formula	space group	functional	interband ε2 (0.75 eV)
Y4Rh3Ga16	P4/mmm	ML-r2SCAN	31.9
Sr3Si6Ni10Sn2Ir	No. 12	ML-r2SCAN	44.1
FeW5Mo4	P4/mmm	ML-r2SCAN	57
InAlY16S8	No. 225	ML-r2SCAN+rVV10	35.3